Surrogate-model predictions

At the ML-predicted HSE06 level, the nearest-neighbour pair of a single N atom replacing O and a single Te atom replacing O in monoclinic HfO2 (P21/c) (remark: shallow levels aren't counted) shows a position of the +3/+1 level above the VBM of 1.92 eV.